Machine-learning estimates, not calculations

Calculations on NdCd(110)/Ag(111) with estimated r²SCAN+rVV10 yield a work of interfacial separation of 2.01 J m-2. Calculations on R-3 Pd20Te7(11-20) on F-43m AgI(110) with estimated r²SCAN+rVV10 (remark: this method failed a lab check: work of separation) yield a work of interfacial separation of 0.82 J m-2.